ML-HSE06 with spin–orbit coupling predicts that In0.1875Ga0.8125As0.25Sb0.75/AlSb0.875As0.125 on a (001) GaAs substrate (remark: this method failed a lab check) has a valence band step from AlAs0.125Sb0.875 to In0.1875Ga0.8125As0.25Sb0.75 of 0.42 eV.